According to ML-DFT-r2SCAN, triclinic CaMg₁₂Pb₃C₁₆O₄₈ [P1̄] has an effective mass of electrons of 3 m_0.

At the ML-r2SCAN+U level, triclinic CaMgAl₄O₈ [P1̄] shows an effective mass of electrons of 0.4 m_0.

According to ML-r2SCAN+rVV10, triclinic (N₂Li₅)₂(C₆O₄Cl₂) [P1] has an effective mass of electrons of 2.3 m_0.

At the ML-r2SCAN+rVV10 level, orthorhombic AlTi₂O₅ [Cmc2₁] shows an effective mass of electrons of 4 m_0.

At the ML-r2SCAN+rVV10 level, triclinic C₁₆H₄₀As₂N₂Se₆ [P1̄] shows an effective mass of electrons of 2.4 m_0.

According to ML-r2SCAN+rVV10, monoclinic C₁₆H₁₇ClO₂Sn [Cc] has an effective mass of electrons of 7 m_0.

At the ML-r2SCAN+rVV10 level, monoclinic Cs₂TiSe₃ [C2/m] shows an effective mass of electrons of 4 m_0.

At the ML-r2SCAN+rVV10 level, tetragonal YAsO₃ [P4₁2₁2] shows an effective mass of electrons of 1.6 m_0.

According to ML-DFT-r2SCAN, triclinic TeSb₁₄O₂₄ [P1] has an effective mass of electrons of 4 m_0.

At the ML-DFT-r2SCAN level, orthorhombic Si₇Sn₃Se₁₀O₁₀ [Cmmm] shows an effective mass of electrons of 0.6 m_0.

According to ML-r2SCAN+rVV10, rhombohedral Sr₃Ta₂CuF₁₉ [R3c] has an effective mass of electrons of 25 m_0.

According to ML-r2SCAN+U, V(TeO4)F [P-1] has an effective mass of electrons of 4 m_0.